Machine-learning estimates, not calculations

With ML-r2SCAN+rVV10, we obtain for a film of body-centered cubic Nb(100) on rhombohedral LiRhO2(10-14) (remark: this method failed a lab check: work of separation) a W_sep of 3.8 J/m^2.
Calculations on a film of rhombohedral Ti8C5(0001) on trigonal SrSb2O6(11-20) with ML-r2SCAN+rVV10 (remark: this method failed a lab check: work of separation) yield a W_sep of 5.2 J/m^2.
With ML-r2SCAN+rVV10, we obtain for P4/mmm MnAl(001) on Im-3m Na(100) a W_sep of 1.23 J/m^2.
Calculations on a film of orthorhombic CoGe2(201) on orthorhombic CaSnO3(100) with ML-r2SCAN+rVV10 (remark: this method failed a lab check: work of separation) yield a W_sep of 1.33 J/m^2.
Calculations on a film of cubic PbSe(111) on tetragonal Bi2O2Se(101) with ML-r2SCAN+rVV10 yield a W_sep of 0.37 J/m^2.
With ML-r2SCAN+rVV10, we obtain for a film of CaF2-type NiSi2(111) on cubic Si(111) (remark: this method failed a lab check: work of separation) a W_sep of 2.81 J/m^2.
With ML-r2SCAN+rVV10, we obtain for a film of orthorhombic InOF(101) on orthorhombic LaInO3(001) a W_sep of 1.92 J/m^2.
Calculations on Cmcm Zr3AlN(001) on Fm-3m SrO(100) with ML-r2SCAN+rVV10 (remark: this method failed a lab check: work of separation) yield a W_sep of 0.97 J/m^2.